Surrogate-model predictions

1. cuprite Cu2O, Ar_{i} migration, charge state 0: estimated r2SCAN meta-GGA migration barrier 0.33 eV
2. hexagonal La2O3, vacancy-mediated S diffusion on the O sublattice, charge state -2: surrogate r2SCAN meta-GGA migration barrier 2.87 eV
3. rock-salt ZrN, vacancy-mediated Ru diffusion on the N sublattice: ML-predicted r2SCAN meta-GGA migration barrier 3.95 eV
4. α-quartz SiO2, Al_{i} migration, charge state -1: ML-predicted HSE06 hybrid DFT migration barrier 1.44 eV
5. zinc-blende InP, Mn_{i} migration, charge state +1: ML-estimated r2SCAN meta-GGA migration barrier 0.66 eV
6. α-quartz GeO2, Mn_{i} migration, charge state +3: ML-estimated HSE06 hybrid DFT migration barrier 0.35 eV
7. bulk 2H-WS2, Ge_{i} migration, charge state +2: estimated r2SCAN meta-GGA migration barrier 1.34 eV
8. zinc-blende GaP, interstitial vanadium diffusion, charge state 0: surrogate HSE06 hybrid DFT migration barrier 1.25 eV
9. rutile SnO2, Br_{i} migration, charge state -1: ML-estimated HSE06 hybrid DFT migration barrier 0.36 eV
10. tetragonal SrTiO3, Si_{i} migration, charge state 0: ML-estimated r2SCAN meta-GGA migration barrier 1.27 eV
11. fluorite-type CaF2, vacancy-mediated Ta diffusion on the Ca sublattice, charge state -2: ML-estimated r2SCAN meta-GGA migration barrier 2.63 eV
12. diamond-cubic C, W_{i} migration, charge state +2: ML-r2SCAN meta-GGA migration barrier 3.17 eV
13. β-Si3N4, B_{i} migration, charge state +3: estimated r2SCAN meta-GGA migration barrier 0.59 eV
14. BeO (P63mc), Pd migration by the interstitial mechanism, wurtzite, charge +2: estimated r2SCAN meta-GGA migration barrier 1.26 eV
15. monoclinic HfO2, Ru_{i} migration, charge state +1: estimated r2SCAN meta-GGA migration barrier 3.08 eV
16. rock-salt TiN, vacancy-mediated Mn diffusion on the N sublattice: estimated r2SCAN meta-GGA migration barrier 4.24 eV
17. bixbyite In2O3, vacancy-mediated W diffusion on the In sublattice, charge state -2: estimated HSE06 hybrid DFT migration barrier 3.11 eV
18. Ag (Fm-3m), As migration by the vacancy mechanism, fcc, on Ag's site, paired with a vacancy of Ag: ML-predicted r2SCAN meta-GGA migration barrier 0.53 eV
19. diamond-cubic Ge, Ni_{i} migration, charge state +1: ML-predicted HSE06 hybrid DFT migration barrier 0.13 eV
20. ordered ferroelectric Hf0.5Zr0.5O2, Ca_{i} migration, charge state +2: surrogate r2SCAN meta-GGA migration barrier 2.11 eV
21. wurtzite ZnO, Ti_{i} migration, charge state +2: estimated HSE06 hybrid DFT migration barrier 1.25 eV
22. zinc-blende CdTe, N_{i} migration, charge state -3: ML-estimated HSE06 hybrid DFT migration barrier 1.38 eV
23. ZrO2 (P21/c), Cr migration by the interstitial mechanism, monoclinic, charge 0: estimated r2SCAN meta-GGA migration barrier 2.39 eV
24. zinc-blende ZnTe, vacancy-mediated Ta diffusion on the Zn sublattice, charge state -1: ML-r2SCAN meta-GGA migration barrier 1.6 eV
25. wurtzite GaN, vacancy-mediated Ni diffusion on the Ga sublattice, charge state -3: surrogate r2SCAN meta-GGA migration barrier 2 eV
26. 4H-SiC, W_{i} migration, charge state +2: ML-predicted r2SCAN meta-GGA migration barrier 2.36 eV
27. GaAs (F-43m), F migration by the vacancy mechanism, zinc-blende, on As's site, paired with a vacancy of As, charge +1: ML-predicted r2SCAN meta-GGA migration barrier 2.51 eV
28. Si2N2O (Cmc21), Fe migration by the interstitial mechanism, orthorhombic, charge +1: surrogate HSE06 hybrid DFT migration barrier 0.44 eV
29. bixbyite Y2O3, Bi_{i} migration, charge state +1: ML-r2SCAN meta-GGA migration barrier 1.21 eV
30. GaSb (F-43m), Mn migration by the interstitial mechanism, zinc-blende, charge +2: surrogate HSE06 hybrid DFT migration barrier 0.62 eV
31. tetragonal SnO, vacancy-mediated Te diffusion on the O sublattice, charge state 0: surrogate r2SCAN meta-GGA migration barrier 2.23 eV
32. Al2O3 (C2/m), Si migration by the interstitial mechanism, θ-phase, charge -2: ML-predicted r2SCAN meta-GGA migration barrier 1.02 eV